Surrogate-model predictions

- rhombohedral Pt2Te3(0001)/hexagonal Hf3Al3C5(0001) stack: surrogate r2SCAN+rVV10 work of separation W_sep 1.6 J m⁻²
- Pm-3m TiRe(111) on R-3m KLaO2(0001): surrogate r2SCAN+rVV10 (remark: this method failed a lab check: work of separation) work of separation W_sep 0.64 J m⁻²
- Au(111) on NiSi(210) (MnP structure): surrogate r2SCAN+rVV10 (remark: this method has passed no lab check, and failed one on pairs that react) work of separation W_sep 2.55 J m⁻²
- tetragonal bismuth oxytelluride (112)/orthorhombic strontium zinc oxide (001) stack: surrogate r2SCAN+rVV10 work of separation W_sep 1.34 J m⁻²
- Fm-3m LaBi(100) on P4/mmm NbIr(101): surrogate r2SCAN+rVV10 work of separation W_sep 2.23 J m⁻²
- cubic aluminum(100)/cubic thorium monotelluride (111) stack: surrogate r2SCAN+rVV10 work of separation W_sep 2 J m⁻²
- cubic holmium monotelluride (100)/cubic molybdenum(100) stack: surrogate r2SCAN+rVV10 work of separation W_sep 2.71 J m⁻²
- Pnma YScO3(110) on R-3c Ga2O3(01-12): surrogate r2SCAN+rVV10 work of separation W_sep 2.01 J m⁻²
- tetragonal molybdenum dioxide (100)/trigonal SrMg2Bi2(10-11) stack: surrogate r2SCAN+rVV10 (remark: this method failed a lab check: work of separation) work of separation W_sep 1.07 J m⁻²
- P63/mmc Ti2AlN(0001) on P63/mmc Sm(0001): surrogate r2SCAN+rVV10 work of separation W_sep 3.1 J m⁻²
- cubic ScRh3(111)/cubic ZrMo2(111) stack: surrogate r2SCAN+rVV10 work of separation W_sep 5.11 J m⁻²
- C2/m NbSb2(001) on Ama2 Sr2GeSe4(010): surrogate r2SCAN+rVV10 (remark: this method failed a lab check: work of separation) work of separation W_sep 1.05 J m⁻²
- cubic dititanium carbide (111)/orthorhombic CaTi2O4(010) stack: surrogate r2SCAN+rVV10 work of separation W_sep 4.31 J m⁻²
- hexagonal Nb3Se4(10-10)/hexagonal niobium digermanide (10-10) stack: surrogate r2SCAN+rVV10 work of separation W_sep 2.14 J m⁻²
- hexagonal ThNi2(0001)/orthorhombic vanadium monoboride (001) stack: surrogate r2SCAN+rVV10 work of separation W_sep 5.61 J m⁻²
- orthorhombic barium titanate (100)/trigonal barium antimonate (11-20) stack: surrogate r2SCAN+rVV10 work of separation W_sep 1.1 J m⁻²
- Pnma MgB4(101) on R-3m RbTbSe2(10-14): surrogate r2SCAN+rVV10 work of separation W_sep 1.37 J m⁻²
- Mg(0001) on PbWO4(001) (scheelite structure): surrogate r2SCAN+rVV10 (remark: this method failed a lab check: a work of adhesion's change between two substrates) work of separation W_sep 0.77 J m⁻²
- orthorhombic distrontium germanide (001)/trigonal aluminum phosphate (0001) stack: surrogate r2SCAN+rVV10 work of separation W_sep 2.2 J m⁻²
- cubic zinc rhodium oxide (100)/cubic sodium bromide (110) stack: surrogate r2SCAN+rVV10 work of separation W_sep 0.88 J m⁻²
- cubic SrPd2(110)/cubic cadmium fluoride (110) stack: surrogate r2SCAN+rVV10 (remark: this method failed a lab check: work of separation) work of separation W_sep 2.26 J m⁻²
- cubic nickel disilicide (111)/orthorhombic BaCu4S3(010) stack: surrogate r2SCAN+rVV10 (remark: this method failed a lab check: work of separation) work of separation W_sep 0.58 J m⁻²
- hexagonal molybdenum ditelluride (0001)/cubic lead selenide (110) stack: surrogate r2SCAN+rVV10 work of separation W_sep 0.39 J m⁻²
- Cmcm VB(010) on Pnma YAlO3(100): surrogate r2SCAN+rVV10 (remark: this method failed a lab check: work of separation) work of separation W_sep 2.51 J m⁻²
- orthorhombic Hf3AlN(001)/cubic lead selenide (100) stack: surrogate r2SCAN+rVV10 (remark: this method failed a lab check: work of separation) work of separation W_sep 2.05 J m⁻²
- cubic Mo3Ga(110)/rhombohedral KSmS2(10-14) stack: surrogate r2SCAN+rVV10 (remark: this method failed a lab check: work of separation) work of separation W_sep 1.74 J m⁻²
- tetragonal ditungsten boride (001)/orthorhombic IrGe(011) stack: surrogate r2SCAN+rVV10 work of separation W_sep 4.21 J m⁻²
- tetragonal dimolybdenum nitride (100)/monoclinic lanthanum niobate (010) stack: surrogate r2SCAN+rVV10 (remark: this method failed a lab check: work of separation) work of separation W_sep 1.05 J m⁻²
- Fd-3m C(111) on R-3c TeO3(10-11): surrogate r2SCAN+rVV10 work of separation W_sep 4.23 J m⁻²
- cubic zirconium nitride (100)/tetragonal Ti5Si4(001) stack: surrogate r2SCAN+rVV10 work of separation W_sep 2.91 J m⁻²
- tetragonal Ba2ZnN2(101)/orthorhombic LaAsTe(101) stack: surrogate r2SCAN+rVV10 work of separation W_sep 1.17 J m⁻²
- orthorhombic copper germanide (100)/monoclinic bismuth dioxide (100) stack: surrogate r2SCAN+rVV10 (remark: this method failed a lab check: work of separation) work of separation W_sep 0.72 J m⁻²